ML-r2SCAN+rVV10 predicts that Fr₆KSiAs₇S₁₅ (P1) has a G-modulus of 5.9 GPa.

ML-r2SCAN+rVV10 gives Cs2NbTePtCl3F3 (P-1) a G-modulus of 7.6 GPa.

ML-r2SCAN meta-GGA gives Pt5SeO4 (P42/m) a G-modulus of 36.4 GPa.

ML-r2SCAN+rVV10 predicts that Ba₃SiO (Pm3̄m) has a G-modulus of 30.0 GPa.